Output of a DFT surrogate:

tetragonal AgGa2S2Sb [I-4m2]
functional: ML-HSE06
clamped-ion dielectric permittivity ε(∞): 8.4

Sc2In3Al3S12 [P312]
functional: ML-r²SCAN
clamped-ion dielectric permittivity ε(∞): 5.30

monoclinic Cl2Ni3O10S4 [C2/m]
functional: ML-r2SCAN+U and HSE06
clamped-ion dielectric permittivity ε(∞): 3.13

In2CrO4 [P21/c]
functional: ML-r2SCAN+U and HSE06
clamped-ion dielectric permittivity ε(∞): 4.66